# Neural-network predictions for known or invented materials (not calculations)

ML-r²SCAN gives the (0001) surface of CsSnSb (space group P63mc) a surface energy σ of 0.3 J m-2. ML-r2SCAN with HSE06's shift predicts that amorphous Ga61Al39 oxynitride with 49% N (remark: a learned potential made the glass; this method failed a lab check) has an estimated optical band gap (Tauc) of 3.1 eV.